Ni2Fe3Mg12P2O22 (space group P-1) was studied in ML-r2SCAN, where its effective mass of a hole (m*h) equals 34 m0. NiZr12Sn3O32 (space group I-42m) was studied in ML-r2SCAN, where its effective mass of a hole (m*h) equals 4.0 m0. Pb(001) on ScN(001) (rock salt structure) was studied in ML-r2SCAN+rVV10 (remark: this method failed a lab check), where its reversible work per unit area to separate the interface into two free surfaces equals 0.64 J m⁻². Within ML-HSE06, VCoCa2O6 (space group Fm-3m) is found to have a predicted bandgap of 2.45 eV. Within ML-r2SCAN with HSE06 band edges, Sn incorporated on the In sublattice in WIn6O12 (space group R-3) (remark: further charges may be stable) is found to have a trap level Et − Ev (+/0) of 3.59 eV. Mg6Sb2PN (space group Fm-3m) was studied in ML-r2SCAN, where its electronic dielectric permittivity εel (r2SCAN meta-GGA) equals 12.4. Rb2LiVCl6 (space group P21/c) was studied in ML-r2SCAN+U+rVV10, where its effective mass of a hole (m*h) equals 10.3 m0. Ta0.6W0.4O2.7 glass was studied in ML-r2SCAN (remark: a learned potential made the glass), where its low-frequency dielectric constant equals 15.7.